Estimates, from a fitted model

Columns: ML-estimated enthalpy of formation from the elements [eV/atom]; ML-estimated Young modulus [gigapascals]
LiZnCl3 is -1.69, 26.0
Mn3In2F12 is -2.82, 73
Mg23Pd6 is -0.33, 64
ZnGaGeP3 is -0.35, 129
Na3CrN3 is -0.43, 68
cesium stannate (Cs2SnO3) is -1.87, 51
SrSiS3 [#15] is -1.59, 48.8
Zn0.02Co0.98Br2 is -0.74, 22.6
BaCe0.96Y0.04O2.975 is -3.53, 139
gallium(III) hydride (GaH3) is 0.17, 19.5
Na4IrS4 [#87] is -0.99, 36.4
CsMn is 0.11, 12.2
MgCoAl2 is -0.33, 157
Li2Sn is -0.39, 52
NiB4 is -0.13, 365
TlAg9O5 is -0.22, 36.2